# Properties predicted by machine learning for possibly hypothetical materials

We ran ML-r2SCAN meta-GGA on Os$_{7}$Dy$_{6}$Sb$_{7}$ [R3] (remark: 4f levels left out) and found that its predicted band-gap energy is 0.00 eV.
When ZrRuSi on c-BN(110) is calculated with ML-r2SCAN meta-GGA, the interfacial energy is 3.37 J/m2.
When Sc3In2N5 [P42/mcm] is calculated with ML-r2SCAN meta-GGA, the m$_{e}$* is 0.34 mₑ.
When amorphous Hf-Ge-Zn-O (cation ratio Hf:Ge:Zn = 93:5:2) is calculated with ML-r²SCAN with HSE06's shift (remark: a learned potential made the glass; this method failed a lab check), the predicted E$_{g}$ (Tauc) is 5.39 eV.
When Co on Mg's site in MgCdTe2 [R3m] (in the growth that favours it most) is calculated with ML-r²SCAN+rVV10 with HSE06 band edges (remark: further charges may be stable), the energy of defect formation with the Fermi level at the gap centre is 0.54 eV.
When UNi$_{2}$PN$_{4}$ [P$\bar{6}$] is calculated with ML-r2SCAN meta-GGA, the predicted band-gap energy is 0.00 eV.
We ran ML-r2SCAN meta-GGA on the SnVO$_{2}$ (01$\bar{1}$2) surface [R$\bar{3}$m] and found that its E$_{vac}$ − E$_{F}$ is 3.79 eV.
When the In$_{0.375}$Al$_{0.625}$As$_{0.1875}$P$_{0.8125}$/In$_{0.625}$Al$_{0.0625}$Ga$_{0.3125}$As$_{0.625}$P$_{0.375}$ interface on GaAs(001) is calculated with ML-HSE06+SOC (remark: this method failed a lab check), the conduction band lineup (In$_{0.625}$Al$_{0.0625}$Ga$_{0.3125}$As$_{0.625}$P$_{0.375}$ measured from In$_{0.375}$Al$_{0.625}$As$_{0.1875}$P$_{0.8125}$) is -0.34 eV.